Estimated by a model fitted to DFT

tetragonal MoO2(101) covered by B2 HoRh(111); ML-predicted r2SCAN+rVV10; work of separation W_sep: 2.97 J/m²
cubic YbHg(110) covered by hexagonal Dy(0001); ML-predicted r2SCAN+rVV10; work of separation W_sep: 1.92 J/m²
Ta-terminated ε-Fe2N-structured Ta2N(10−11)–Ca(111) interface; ML-predicted r2SCAN+rVV10 (remark: this method has passed no lab check, and failed one on pairs that react); work of separation W_sep: 2.52 J/m²
fcc Cu(100) covered by monoclinic Pd7Se2(100); ML-predicted r2SCAN+rVV10; work of separation W_sep: 2.93 J/m²
tetragonal Sr2TiO4(001) covered by hexagonal Hf5Ge3(10-10); ML-predicted r2SCAN+rVV10 (remark: this method failed a lab check: work of separation); work of separation W_sep: 1.99 J/m²
tetragonal Tb2O2Te(101) covered by CsCl-type YbPd(110); ML-predicted r2SCAN+rVV10 (remark: this method failed a lab check: work of separation); work of separation W_sep: 1.35 J/m²
MAX-phase V2GaC(0001) covered by rhombohedral PdCoO2(01-12); ML-predicted r2SCAN+rVV10; work of separation W_sep: 4.4 J/m²
Ia-3 La2O3(110) on Cmc21 BaMgF4(010); ML-predicted r2SCAN+rVV10; work of separation W_sep: 1.24 J/m²
cubic Ca(111) covered by tetragonal Ta3B2(100); ML-predicted r2SCAN+rVV10; work of separation W_sep: 2.28 J/m²
orthorhombic perovskite-structured LaGaO3(010)–Ru(0001) interface; ML-predicted r2SCAN+rVV10 (remark: this method failed a lab check: a work of adhesion's change between two substrates); work of separation W_sep: 2.24 J/m²
P21/c SrBiO3(010) on Pm-3m KMgF3(100); ML-predicted r2SCAN+rVV10; work of separation W_sep: 0.77 J/m²
P42/mnm IrO2(110) on P4/mmm MnPd(001); ML-predicted r2SCAN+rVV10; work of separation W_sep: 4.04 J/m²